TlSb2O2Cl7 [P21/c] by ML-r2SCAN+U+rVV10 shifted to the HSE06 gap -> long-wavelength Δn 0.04
MgCa7O8 [P3m1], Ca vacancy, in the growth that favours it most by ML-r2SCAN with HSE06 band edges (remark: further charges may be stable) -> formation energy (charge +1, Fermi level at VBM) 3.4 eV
CCrTi$_3$ [P2$_1$/m] by ML-r2SCAN+rVV10 -> mean sound velocity v$_m$ 4.3 km s⁻¹
Ca$_4$In$_4$La$_3$O$_2$ [I4/mmm] by ML-r²SCAN -> bare intraband plasma frequency ħω_p 2.0 eV